Properties predicted by machine learning for known or invented materials.

[ML-r2SCAN with HSE06 band edges] tetragonal O8WZnZr2 (I-42m), F(O), growth conditions giving the lowest defect formation energy (remark: further charges may be stable): formation energy with Fermi level in mid gap = -0.84 eV